Surrogate-model predictions

We ran surrogate HSE06 on an interstitial beryllium atom paired with an interstitial copper atom in alpha-Al2O3 (space group #167) (remark: shallow levels aren't counted) and found that its (4+/3+) level relative to the valence band maximum is 2.02 eV.
We ran estimated r2SCAN on Pd migration by the interstitial mechanism in TiO2 (space group I41/amd) (anatase, charge +3) and found that its migration barrier is 1.21 eV.
We ran estimated HSE06 on a substitutional beryllium impurity at the zinc site paired with a substitutional oxygen impurity at the selenium site in ZnSe and found that its complex binding energy ((Be_Zn-O_Se)^{0} formed from Be_Zn^{0} + O_Se^{0}, positive = bound) is 0.05 eV.
We ran surrogate r2SCAN on interstitial palladium diffusion in monoclinic HfO2 (net charge 0) and found that its migration barrier is 2.32 eV.
When a substitutional tantalum impurity at the gallium site paired with an interstitial manganese atom in GaN is calculated with ML-predicted HSE06, the complex binding energy ((Ta_Ga-Mn_i)^{3+} formed from Ta_Ga^{2+} + Mn_i^{1+}, positive = bound) is -0.72 eV.
We ran ML-predicted r2SCAN on Zr migration by the interstitial mechanism in Si (space group Fd-3m) (diamond-cubic, charge +1) and found that its migration barrier is 2.33 eV.
When a substitutional zinc impurity at the silicon site paired with an interstitial lithium atom in zinc-blende SiC is calculated with estimated HSE06, the complex binding energy (neutral pair from neutral constituents, positive = bound) is 2.71 eV.
When a substitutional tungsten impurity at the indium site paired with a substitutional zinc impurity at the indium site in InP is calculated with ML-predicted HSE06, the complex binding energy ((W_In-Zn_In)^{2+} formed from W_In^{3+} + Zn_In^{1-}, positive = bound) is 0.81 eV.
When As on Ga's site next to a vacancy of Ga in zinc-blende GaP (space group F-43m) is calculated with estimated HSE06, the complex binding energy ((As_Ga-V_Ga)^{1-} formed from As_Ga^{1+} + V_Ga^{2-}, positive = bound) is 1.79 eV.
When diffusion of the Se_O-V_O complex in bixbyite Sc2O3 (doubly negative) is calculated with ML-estimated HSE06, the migration barrier is 3.95 eV.
We ran surrogate HSE06 on a substitutional hafnium impurity at the aluminum site paired with a substitutional titanium impurity at the lanthanum site in rhombohedral perovskite AlLaO3 (remark: shallow levels aren't counted) and found that its (1+/0) level relative to the valence band maximum is 4.3 eV.
When a substitutional indium impurity at the zirconium site paired with a substitutional titanium impurity at the zirconium site in m-ZrO2 is calculated with estimated HSE06, the complex binding energy (neutral pair from neutral constituents, positive = bound) is 0.22 eV.